Estimated by a model fitted to DFT

formula, functional, remark, work of separation per unit area [J/m^2]
tetragonal V3B2(201) on an orthorhombic CaZrO3(001) substrate, ML-estimated r²SCAN+rVV10, this method failed a lab check: work of separation, 2.6
tetragonal K2HgO2(001) on a tetragonal HgCdTe2(100) [zincblende (110)] substrate, ML-estimated r²SCAN+rVV10, -, 0.3
hexagonal YSi2(11-20) on a rhombohedral MoB2(01-12) substrate, ML-estimated r²SCAN+rVV10, -, 2.9
I4/mcm W2B(001) on I41/a SrMoO4(001), ML-estimated r²SCAN+rVV10, this method failed a lab check: work of separation, 1.8
MAX-phase Zr2InN(0001) on a fluorite-type PtIn2(110) substrate, ML-estimated r²SCAN+rVV10, -, 3.3